ML estimates for known or invented materials (not calculations).

ML-r2SCAN+rVV10 predicts that Si₀.₇Y₀.₁₁Ti₀.₁Al₀.₀₉O₁.₉ glass (remark: a learned potential made the glass) has a Young's modulus (Y) of 71 GPa.

ML-r2SCAN meta-GGA gives Hg5(BO3)3Br [C2221] a static dielectric constant of 9.8.